Estimates for ideal, clean interfaces

orthorhombic diniobium carbide (100) on a rhombohedral RbLuO<sub>2</sub>(0001) substrate / ML-estimated r2SCAN+rVV10 (remark: this method failed a lab check: work of separation) / work of interfacial separation 0.27 J/m^2
trigonal IrGe<sub>4</sub>(10-11) on an emplectite BiCuS<sub>2</sub>(001) substrate / ML-estimated r2SCAN+rVV10 (remark: this method failed a lab check: work of separation) / work of interfacial separation 0.64 J/m^2
hexagonal potassium antimonide (0001) on an orthorhombic lanthanum yttrium oxide (110) substrate / ML-estimated r2SCAN+rVV10 / work of interfacial separation 0.8 J/m^2
cubic Pd<sub>3</sub>Sn(111) on a trigonal GST(0001) substrate / ML-estimated r2SCAN+rVV10 (remark: this method failed a lab check: work of separation) / work of interfacial separation 1.01 J/m^2